Machine-learning estimates, not calculations

{"formula": "rhombohedral LaAlO3", "sg": "R-3c", "case": "Nb on Al's site next to Si on La's site", "xc": "ML-predicted HSE06", "remark": "shallow levels aren't counted", "(+1/+2) thermodynamic transition level above the valence band edge [eV]": 3.95}
{"formula": "m-ZrO2", "case": "copper interstitial defect next to a nitrogen-on-oxygen substitution (Cu_i–N_O)", "xc": "ML-predicted HSE06", "remark": "shallow levels aren't counted", "(+4/+6) thermodynamic transition level above the valence band edge [eV]": 1.14}
{"formula": "corundum (Al2O3)", "case": "nickel interstitial defect next to a tin-on-aluminum substitution (Ni_i–Sn_Al)", "xc": "ML-HSE06", "remark": "shallow levels aren't counted", "(−2/−1) thermodynamic transition level above the valence band edge [eV]": 7.85}
{"formula": "diamond cubic Si", "case": "substitutional selenium impurity next to a substitutional oxygen impurity (Se_Si–O_Si)", "xc": "ML-estimated HSE06", "remark": "shallow levels aren't counted", "(0/+1) thermodynamic transition level above the valence band edge [eV]": 0.82}